Values estimated by a neural network for materials that may not exist:

With ML-r²SCAN+U, we obtain for Li2GeO2 in Immm, #71 a maximum phonon frequency of 725 cm⁻¹.
With ML-DFT-r2SCAN, we obtain for Mo2CuSeO3Cl in Pmn21, #31 a maximum phonon frequency of 733 cm⁻¹.
With ML-DFT-r2SCAN, we obtain for Y6MnSi2S14 in P3 a maximum phonon frequency of 572 cm⁻¹.
Calculations on LiSrAsO4 in Pna21, #33 with ML-r²SCAN+rVV10 yield a maximum phonon frequency of 902 cm⁻¹.
With ML-DFT-r2SCAN, we obtain for LaPdNiO6 in P-31c, #163 a maximum phonon frequency of 682 cm⁻¹.
Calculations on V6In23 in Fm-3m with ML-DFT-r2SCAN yield a maximum phonon frequency of 231 cm⁻¹.
With ML-DFT-r2SCAN, we obtain for SrZnOSe in Cmc21 a maximum phonon frequency of 613 cm⁻¹.
Calculations on RbSnON in Pca21, #29 with ML-DFT-r2SCAN yield a maximum phonon frequency of 768 cm⁻¹.
Calculations on MgHfSe3 in P21/m with ML-r²SCAN+rVV10 yield a maximum phonon frequency of 312 cm⁻¹.
With ML-r²SCAN+rVV10, we obtain for ordered TiSe1.5S0.5 in P-3m1, #164 a maximum phonon frequency of 354 cm⁻¹.
Calculations on CsZnP in P63/mmc, #194 with ML-DFT-r2SCAN yield a maximum phonon frequency of 333 cm⁻¹.
Calculations on CeTaO4 in C2/c, #15 with ML-r²SCAN+U yield a maximum phonon frequency of 825 cm⁻¹.
Calculations on ScCo2Rh2 in I4/mmm, #139 with ML-DFT-r2SCAN yield a maximum phonon frequency of 306 cm⁻¹.
With ML-r²SCAN+rVV10, we obtain for NbOF2 in C2, #5 a maximum phonon frequency of 882 cm⁻¹.
Calculations on Cu3(SH)2F4 in P21/c with ML-DFT-r2SCAN yield a maximum phonon frequency of 3179 cm⁻¹.
Calculations on BaAgYSe3 in Cmcm, #63 with ML-r²SCAN+rVV10 yield a maximum phonon frequency of 211 cm⁻¹.
With ML-DFT-r2SCAN, we obtain for Gd3OPSe2 in C2/m, #12 a maximum phonon frequency of 501 cm⁻¹.
With ML-DFT-r2SCAN, we obtain for MnInErS3 in Cmcm, #63 a maximum phonon frequency of 339 cm⁻¹.
Calculations on PdGe2O6 in Pmna, #53 with ML-DFT-r2SCAN yield a maximum phonon frequency of 802 cm⁻¹.
Calculations on CuScS2 in I213 with ML-r²SCAN+rVV10 yield a maximum phonon frequency of 378 cm⁻¹.
With ML-DFT-r2SCAN, we obtain for SrMg2Se3 in Immm, #71 a maximum phonon frequency of 325 cm⁻¹.
With ML-DFT-r2SCAN, we obtain for Li4Ga3Ge3O12(BH4) in P-43n, #218 a maximum phonon frequency of 2458 cm⁻¹.
With ML-r²SCAN+U, we obtain for Sn4OF6 in P42/nmc, #137 a maximum phonon frequency of 586 cm⁻¹.
With ML-r²SCAN+U, we obtain for CaMnCrO4 in Pc, #7 a maximum phonon frequency of 710 cm⁻¹.